A fitted model's guesses for known or invented materials (not simulated directly)

| Compound | Symmetry | Functional | Remark | Result |
|---|---|---|---|---|
| tetragonal Na2HgO2(110) with a rhombohedral PdCoO2(01-12) overlayer | - | ML-r2SCAN+rVV10 with HSE06 band edges | this method failed a lab check | Schottky barrier to the conduction band 0.5 eV |
| GaO6SbSn | P-31c, #163 | ML-r2SCAN | - | shear elastic modulus 107 GPa |